These calculated values have been blurred a little, so none is exact

| compound | space group | case | functional | result |
|---|---|---|---|---|
| monoclinic HfO2 | P21/c | Sc on Hf's site next to W on Hf's site | approximate HSE | binding energy of the complex (> 0 is attractive) for Sc_Hf¹⁻ + W_Hf²⁺ → (Sc_Hf–W_Hf)¹⁺ 0.64 eV |
| quartz (SiO2) | P3221 | complex of substitutional phosphorus on the silicon site and hydrogen in an interstitial position | approximate HSE | binding energy of the complex (> 0 is attractive) for neutral defects 3.78 eV |
| β-Ga2O3 | C2/m | complex of substitutional carbon on the oxygen site and substitutional iron on the gallium site | approximate HSE | binding energy of the complex (> 0 is attractive) for C_O⁰ + Fe_Ga⁰ → (C_O–Fe_Ga)⁰ -0.08 eV |
| wurtzite GaN | P63mc | complex of substitutional indium on the gallium site and substitutional zinc on the gallium site | approximate HSE | binding energy of the complex (> 0 is attractive) for In_Ga⁰ + Zn_Ga¹⁻ → (In_Ga–Zn_Ga)¹⁻ 0.09 eV |
| diamond cubic Si | - | nitrogen–vacancy pair | approximate HSE | binding energy of the complex (> 0 is attractive) for N_Si¹⁺ + V_Si⁰ → (N_Si–V_Si)¹⁺ 1.91 eV |
| 4H-SiC | - | complex of a carbon-on-silicon antisite defect and substitutional vanadium on the silicon site | approximate HSE | binding energy of the complex (> 0 is attractive) for C_Si⁰ + vanadium_Si¹⁺ → (C_Si–vanadium_Si)¹⁺ -0.18 eV |